Estimates, from a fitted model

Columns: ML-estimated highest phonon frequency [THz]; ML-estimated formation enthalpy [eV/atom]
Zr₃ZnO | 13.3 -1.4
Si₀.₉Ge₀.₁O₂ | 35.6 -3.0
CsTi2O5 | 27.4 -3.1
CaGe₂O₇Sr₂ | 25.3 -2.8
AlTi5Sb2 | 11.8 -0.60
CoH₂I₄ | 38.1 -0.28
SrCoSiO4 | 29.5 -2.8
Cu₃InSeS₃ | 10.1 -0.43